Surrogate-model predictions (not simulated directly).

We ran ML-r²SCAN on a neutral Ba vacancy in BaNd2CoS5 (I4/mcm) (Ba-rich) and found that its formation energy E_f is 7.01 eV.

When the neutral point defect V_As in Zn3As2O8 (Cmce) (under arsenic-rich conditions) is calculated with ML-r²SCAN, the formation energy E_f is 8.80 eV.

We ran ML-r²SCAN on a neutral P vacancy in Co8As8P9Pd12 (P-6) (P-rich) and found that its formation energy E_f is 1.08 eV.

When the neutral point defect V_O in Sr2Nb2O7 (C2/m) (under oxygen-rich conditions) is calculated with ML-HSE06, the formation energy E_f is 5.93 eV.

When a neutral Se vacancy in Ti2TeSe2S (P21/m) (Se-rich) is calculated with ML-r2SCAN+rVV10, the formation energy E_f is 1.94 eV.

When the neutral point defect V_La in La4Ni3Te10 (Cmce) (under lanthanum-rich conditions) is calculated with ML-r2SCAN+U, the formation energy E_f is 5.68 eV.

We ran ML-r²SCAN on a neutral C vacancy in TiC (P-6m2) (C-rich) and found that its formation energy E_f is 0.60 eV.

We ran ML-r²SCAN on the neutral point defect V_Si in La6Zn23Si (Fm-3m) (under silicon-rich conditions) and found that its formation energy E_f is 2.11 eV.

We ran ML-r²SCAN on a neutral Ti vacancy in TiNbSnC (Imm2) (Ti-rich) and found that its formation energy E_f is 3.42 eV.

We ran ML-r²SCAN on a neutral N vacancy in V9CN8 (P-6m2) (N-rich) and found that its formation energy E_f is 2.72 eV.

When the neutral point defect V_S in Ba4Sr12LaAsS16 (I4/m) (under sulfur-rich conditions) is calculated with ML-r2SCAN+rVV10, the formation energy E_f is 5.28 eV.

We ran ML-r²SCAN on the neutral point defect V_Hg in HgBe3Te4 (P-43m) (under mercury-rich conditions) and found that its formation energy E_f is 1.46 eV.

When the neutral point defect V_Sc in Sc3TiCo8 (R3m) (under scandium-rich conditions) is calculated with ML-r²SCAN, the formation energy E_f is 2.41 eV.

When a neutral Mg vacancy in Mg8CoGa2 (C2/m) (Mg-rich) is calculated with ML-r²SCAN, the formation energy E_f is 0.57 eV.

We ran ML-r2SCAN+rVV10 on the neutral point defect V_Tl in Sc6Tl2O (Fm-3m) (under thallium-rich conditions) and found that its formation energy E_f is 3.44 eV.

We ran ML-r²SCAN on the neutral point defect V_Ru in Sc3Ru2Ir (P4/mmm) (under ruthenium-rich conditions) and found that its formation energy E_f is 1.47 eV.

We ran ML-r²SCAN on the neutral point defect V_Cd in Ti2MnCdC2 (P3m1) (under cadmium-rich conditions) and found that its formation energy E_f is 1.22 eV.

We ran ML-r²SCAN on the neutral point defect V_O in LiAlSiO4 (Pc) (under oxygen-rich conditions) and found that its formation energy E_f is 6.11 eV.

We ran ML-r²SCAN on a neutral O vacancy in Sn3W2O9 (C2) (O-rich) and found that its formation energy E_f is 4.27 eV.

We ran ML-r²SCAN on a neutral Th vacancy in Th2N3 (I-43d) (Th-rich) and found that its formation energy E_f is 8.02 eV.

When the neutral point defect V_Se in Ca8As2Se5 (Cmc21) (under selenium-rich conditions) is calculated with ML-r²SCAN, the formation energy E_f is 4.95 eV.

When a neutral Se vacancy in Ag2BiSbTe2Se2 (Pm) (Se-rich) is calculated with ML-r2SCAN+rVV10, the formation energy E_f is 1.61 eV.

When the neutral point defect V_Sc in Sc2GaTe (Cmcm) (under scandium-rich conditions) is calculated with ML-r2SCAN+rVV10, the formation energy E_f is 2.05 eV.

When a neutral Cu vacancy in Cu4Ni4Sb7 (I4/mmm) (Cu-rich) is calculated with ML-r²SCAN, the formation energy E_f is 0.02 eV.

When the neutral point defect V_O in Co3Mn2Cr3O16 (Cm) (under oxygen-rich conditions) is calculated with ML-r2SCAN+U, the formation energy E_f is 1.34 eV.

When the neutral point defect V_Be in K2BeO2Cl (R-3m) (under beryllium-rich conditions) is calculated with ML-r²SCAN, the formation energy E_f is 6.85 eV.

We ran ML-r²SCAN on the neutral point defect V_Bi in Bi12MoWO24 (P-3m1) (under bismuth-rich conditions) and found that its formation energy E_f is 4.81 eV.

We ran ML-r²SCAN on a neutral O vacancy in Ba2Cd(BO3)2 (C2/m) (O-rich) and found that its formation energy E_f is 5.63 eV.

We ran ML-r2SCAN+rVV10 on a neutral S vacancy in Cd3ZnS4 (Pmn21) (S-rich) and found that its formation energy E_f is 2.96 eV.

We ran ML-r²SCAN on the neutral point defect V_W in WZn4Pt5 (P4/mmm) (under tungsten-rich conditions) and found that its formation energy E_f is 1.06 eV.

We ran ML-r²SCAN on the neutral point defect V_Ga in Ni3GaRu2 (Imm2) (under gallium-rich conditions) and found that its formation energy E_f is 2.48 eV.

We ran ML-r²SCAN on a neutral Ru vacancy in Ru2NiGe (Fm-3m) (Ru-rich) and found that its formation energy E_f is -0.01 eV.